{"formula": "Eu5Sn3H", "sg": "I4/mcm, No. 140", "xc": "ML-DFT-r2SCAN", "abs((N_↑ − N_↓)/(N_↑ + N_↓)) at E_F [%]": 54.9}